# Output of a DFT surrogate (not calculations)

ML-DFT-r2SCAN run on Ag6AuSn2 (space group C2/c) finished: estimated band gap = 0.00 eV
ML-DFT-r2SCAN run on AlIBr2 (space group P3112) finished: mean electron effective mass = 0.76 electron masses
ML-r2SCAN+rVV10 run on Fr₂NiBi₂(110) surface (space group Cmcm, No. 63) finished: surface energy = 0.25 J/m²
ML-HSE06 with spin–orbit coupling run on In₀.₆₈₇₅Ga₀.₃₁₂₅As–Al₀.₆₂₅Ga₀.₃₇₅As₀.₄₃₇₅Sb₀.₅₆₂₅ heterointerface, strained to In₀.₂₅Al₀.₇₅As (001) (remark: this method failed a lab check) finished: hole barrier from the first layer into the second = -0.19 eV
ML-DFT-HSE06 run on Zr₇Sn₁₅TaMoO₄₈ (space group C2/m, No. 12) finished: estimated band gap = 1.99 eV
ML-r2SCAN+U run on Y₃AsO₆ (space group R3̄, No. 148) finished: mean electron effective mass = 2.45 electron masses
ML-r2SCAN+rVV10 run on amorphous B₂₅C₅₉N₁₆ (1.827 g/cm3) (remark: a learned potential made the glass) finished: formation energy = 0.10 eV/atom
ML-r2SCAN+rVV10 run on Ge10H15V5O2 (space group P-1) finished: hole mass = 3.06 m_e